Within ML-r2SCAN+U, monoclinic molybdenum tetrafluoride (MoF4) (P21/c) (remark: without LO-TO splitting) is found to have a highest Γ-point phonon frequency of 698 cm^-1.

AsSe2 (P-3m1) was studied in ML-r2SCAN+rVV10 (remark: without LO-TO splitting), where its highest Γ-point phonon frequency equals 248 cm^-1.

rhombohedral Be3Tm10K6Si3S31 (R-3) was studied in ML-r2SCAN+rVV10 (remark: without LO-TO splitting), where its highest Γ-point phonon frequency equals 710 cm^-1.

monoclinic PdMg2F8 (C2/m) was studied in ML-r2SCAN (remark: without LO-TO splitting), where its highest Γ-point phonon frequency equals 643 cm^-1.

Within ML-r2SCAN+rVV10, orthorhombic SnBiLiS4 (Imma) (remark: without LO-TO splitting) is found to have a highest Γ-point phonon frequency of 351 cm^-1.

triclinic Lu6Si10O29 (P-1) was studied in ML-r2SCAN (remark: without LO-TO splitting), where its highest Γ-point phonon frequency equals 1178 cm^-1.

Within ML-r2SCAN+rVV10, tetragonal TiZnBaS4 (P4/nbm) (remark: without LO-TO splitting) is found to have a highest Γ-point phonon frequency of 459 cm^-1.

monoclinic W20AgN3O51 (Cm) was studied in ML-HSE06 (remark: without LO-TO splitting), where its highest Γ-point phonon frequency equals 1065 cm^-1.